- Gd$_3$LiO$_6$ [P-1, triclinic]: ML-r2SCAN+U (remark: without LO-TO splitting) highest zone-center phonon frequency 794 cm-1
- NaAgGa$_2$O$_4$ [P-3m1, trigonal]: ML-r2SCANh (remark: without LO-TO splitting) highest zone-center phonon frequency 700 cm-1
- Fr$_2$BaNb$_2$O$_7$ [C2/m, monoclinic]: ML-r2SCANh (remark: without LO-TO splitting) highest zone-center phonon frequency 807 cm-1
- Tb$_2$PbSe$_4$ [P2/m, monoclinic]: ML-hybrid DFT (HSE06) (remark: without LO-TO splitting) highest zone-center phonon frequency 187 cm-1
- K$_2$RbMg$_{12}$Sb$_6$As$_3$ [R3m, rhombohedral]: ML-r2SCAN+rVV10 (remark: without LO-TO splitting) highest zone-center phonon frequency 310 cm-1
- Ho$_3$Ni$_2$Sn$_3$ [Cmcm, orthorhombic]: ML-DFT (r2SCAN) (remark: without LO-TO splitting) highest zone-center phonon frequency 219 cm-1
- K$_2$CrO$_3$ [C2/c, monoclinic]: ML-r2SCANh (remark: without LO-TO splitting) highest zone-center phonon frequency 841 cm-1
- CsGdTiO$_4$ [P4/nmm, tetragonal]: ML-DFT (r2SCAN) (remark: without LO-TO splitting) highest zone-center phonon frequency 813 cm-1
- CuFeS$_2$ [P6$_3$/mmc, hexagonal]: ML-r2SCAN+U (remark: without LO-TO splitting) highest zone-center phonon frequency 408 cm-1
- AgInGeO$_4$ [I-4, tetragonal]: ML-r2SCAN+U (remark: without LO-TO splitting) highest zone-center phonon frequency 794 cm-1
- Na$_2$P$_3$ [Fddd, orthorhombic]: ML-r2SCAN+rVV10 (remark: without LO-TO splitting) highest zone-center phonon frequency 486 cm-1
- Bi$_2$AgCr$_2$O$_8$(OH)$_2$ [P2$_1$/c, monoclinic]: ML-r2SCAN+U (remark: without LO-TO splitting) highest zone-center phonon frequency 3621 cm-1
- Li4Sc3Ge3O12I [P-43n]: ML-DFT (r2SCAN) (remark: without LO-TO splitting) highest zone-center phonon frequency 832 cm-1
- CaLaScZrO$_6$ [P3, trigonal]: ML-DFT (LDA) (remark: without LO-TO splitting) highest zone-center phonon frequency 713 cm-1
- Ba$_2$ZnSi$_2$S$_7$ [C2/c, monoclinic]: ML-r2SCAN+rVV10 (remark: without LO-TO splitting) highest zone-center phonon frequency 586 cm-1
- Y$_2$MoO$_6$ [C2/c, monoclinic]: ML-r2SCAN+U+rVV10 (remark: without LO-TO splitting) highest zone-center phonon frequency 881 cm-1
- ZnGa$_2$TiN$_4$ [I-42m, tetragonal]: ML-DFT (r2SCAN) (remark: without LO-TO splitting) highest zone-center phonon frequency 743 cm-1
- Na$_2$HAsO$_4$ [P2$_1$/c, monoclinic]: ML-DFT (r2SCAN) (remark: without LO-TO splitting) highest zone-center phonon frequency 2784 cm-1
- PbGa$_2$VO$_6$ [R3, rhombohedral]: ML-r2SCAN+U (remark: without LO-TO splitting) highest zone-center phonon frequency 681 cm-1
- CdGe$_3$O$_6$ [P2$_1$, monoclinic]: ML-DFT (r2SCAN) (remark: without LO-TO splitting) highest zone-center phonon frequency 876 cm-1
- CsRb$_2$Na$_2$LiNp$_3$F$_{18}$ [P-31c, trigonal]: ML-DFT (r2SCAN) (remark: without LO-TO splitting) highest zone-center phonon frequency 531 cm-1
- Ag$_3$(SeS$_4$)Cl [P-43m, cubic]: ML-DFT (r2SCAN) (remark: without LO-TO splitting) highest zone-center phonon frequency 396 cm-1
- LiCdP [P4/nmm, tetragonal]: ML-DFT (r2SCAN) (remark: without LO-TO splitting) highest zone-center phonon frequency 356 cm-1
- HoCoBi [F-43m]: ML-DFT (r2SCAN) (remark: without LO-TO splitting) highest zone-center phonon frequency 169 cm-1